Predictions of a model fitted to DFT for materials that may not exist (not calculations):

formula	space group	functional	remark	result
melt-quenched amorphous Si₀.₅₂Hf₀.₄₈OxNy (N/(N+O) = 0.5)	-	ML-r2SCAN+rVV10	a learned potential made the glass	density 6.4 g/cc
LaRu₂SiP	I4mm, tetragonal	ML-r²SCAN	-	intrinsic resistivity at 300 K 19 μΩ·cm
BaCaLa₂O₂F₆(001) surface	P4mm, tetragonal	ML-r²SCAN	-	ionization potential (IP) 4.7 eV
P18H18O2	P-1	ML-r2SCAN+rVV10	-	hole effective mass 4 mₑ